Re (0001) in contact with corundum-structured In2O3 (01−12) / ML-r2SCAN+rVV10 with HSE06 band edges / Schottky barrier height for electrons -0.3 eV
GaN with an a-Sr0.9Lu0.1O0.64N0.27 overlayer / ML-r2SCAN with hybrid band edges (remark: a learned potential made the glass; this method failed a lab check) / conduction band discontinuity (Sr0.9Lu0.1O0.64N0.27 relative to GaN) 0.2 eV
P42/mnm GeO2(100) on P43212 ZnP2(001) / ML-r2SCAN+rVV10 with HSE06 band edges / valence band offset (GeO2 relative to ZnP2) -3.0 eV
LiMgYMoO6 (Pc), (010) surface / ML-DFT (r2SCAN) / surface energy 1.0 J/m2
Lu4Zr3O12 (P1), (-121) slab / ML-DFT (r2SCAN) / IP 6.1 eV
Cu2Si3O8 (C2/m), (100) slab, from the bulk band edges / ML-hybrid DFT (HSE06) / IP 7.4 eV
amorphous Fe-B-Y (22 at.% B and 9 at.% Y, balance Fe) / ML-DFT (r2SCAN) (remark: a learned potential made the glass) / dens. 6.7 g/cm³
CuO (P42/m), interstitial O / ML-r2SCAN with HSE06 band edges (remark: further charges may be stable) / (0/+1) level relative to the valence band maximum 0.6 eV
amorphous Ta66Si24Mg10 oxide / ML-DFT (r2SCAN) (remark: a learned potential made the glass) / estimated bandgap with tail states 3.7 eV
amorphous Ga-Zn-W-O (cation ratio Ga:Zn:W = 43:42:15) / ML-r2SCAN+rVV10 (remark: a learned potential made the glass) / Young's modulus (Y) 79 GPa
LiVSe2 (Pa-3), neutral v_Li defect, Li-rich / ML-DFT (r2SCAN) / ΔE_f 2.1 eV
PdSi7O16 (P-3m1) / ML-DFT (r2SCAN) / hole effective mass 4 m0